Estimates, from a fitted model

Columns: ML-estimated resistivity ρ [μΩ·cm]; ML-estimated shear modulus [gigapascals]; ML-estimated thermal conductivity [W m⁻¹ K⁻¹]; ML-estimated average atomic volume [Å³]; ML-estimated enthalpy of formation [eV/atom]
Sn6Co6Sc = 80, 74, 10.3, 16.4, -0.24
ScSiMn = 161, 71, 5.4, 16.1, -0.68
Pb4Si12Sr = 110, 32, 6.4, 23, 0.04
Te4Ir2O = 151, 40, 4.45, 22, -0.42
ZrCNiRe2 = 76, 120, 15.2, 13.3, -0.42
Gd3Al = 148, 27, 7.2, 28, -0.31
BiSr3 = 121, 15, 0.92, 40, -0.67
ScC6 = 45.4, 110, 51, 9.3, -0.06
Dy0.5Zr0.5 (No. 194) = 65, 28, 14.1, 27, -0.06
Bi2W = 244, 29, 3.97, 25, 0.29
MnRb2 = 86, 2.7, 5.6, 51, 0.16
NdAl1.01Si0.99 = 55, 60, 4.37, 21, -0.72
Ce3InC0.934N0.0188Sb0.0063 = 166, 34, 1.62, 27, -0.54
BaSi2NiSb2Ru3 = 120, 53, 7.4, 18.8, -0.50
PrCo2Rh2C = 69, 61, 10.7, 14.0, -0.36
VEuS3 = 597, 35, 1.35, 19.7, -1.63